At the ML-r²SCAN level, BaY2Ni4Ga2 (C2/m, monoclinic) shows a transverse contraction ratio of 0.345. According to ML-r2SCAN+U and HSE06, Ba4V3In3F20 (Pmmm, orthorhombic) has a largest ω_LO among the polar modes of 587 cm^-1. At the ML-r²SCAN level, NdAgS2 (P212121, orthorhombic) (300 K) shows a median mean free path of heat-carrying phonons of 20.9 nm. According to ML-r²SCAN, Ni3InGeLa2 (P-6m2, hexagonal) has a magnetization M of 0.001 μB/atom. According to ML-r²SCAN, Hf4ZnIn4IrC3 (P-6m2) has a predicted E_g (with SOC) of 0.00 eV. According to ML-r²SCAN, Ge13H6S12 (P-1) has a r2SCAN band gap without spin-orbit coupling of 1.85 eV. According to ML-r2SCAN+rVV10, Zr2CuSb (P21/m) has an elastic constant C44 of 84.7 GPa. According to ML-r2SCAN+rVV10, Bi2O2(TeO3) (C2, monoclinic) has an elastic constant C11 of 79 GPa. At the ML-r²SCAN level, HfZr7Mn48In8 (P-3m1, trigonal) (remark: probably metallic, and in good metals electrons carry most of the heat) shows a minimal lattice thermal conductivity (k_min) of 0.87 W m-1 K-1. At the ML-r²SCAN level, Ba2Cu2ZrSe5 (C2/m, monoclinic) (300 K) shows a median τ_ph (heat carriers) of 7.5 ps. According to ML-r²SCAN, Ge8SiTe2 (C2/m, monoclinic) has a reflectivity at 650 nm of 43.8 %. At the ML-GGA-PBEsol level, ScMn2Al5 (I4/mmm, tetragonal) shows a mean atomic volume of 14.7 Å³ per atom. According to ML-r²SCAN, BaAl2Tl2Zn7Au8 (Cmc21, orthorhombic) has a real part of the relative permittivity at 633 nm of -16.0. At the ML-r²SCAN level, Ba2MgCr6SnBi4 (P-3m1) shows a reflectivity at the dip wavelength of 38.4 %. At the ML-r²SCAN level, Ir5Ga (Cmmm, orthorhombic) shows an imaginary part of the interband dielectric function at 0.75 eV of 82. At the ML-r²SCAN level, PdZn6Si2 (P4/mmm, tetragonal) shows a mean atomic volume of 15.0 Å³ per atom.